According to ML-r²SCAN, amorphous Ca36Co24Fe22Ti18 (remark: a learned potential made the glass) has a density of 3.72 g/cm³.

At the ML-r2SCAN+rVV10 level, amorphous SiBOxNy (Si:B = 63:37, O:N = 41:59) (remark: a learned potential made the glass) shows a density of 2.49 g/cm³.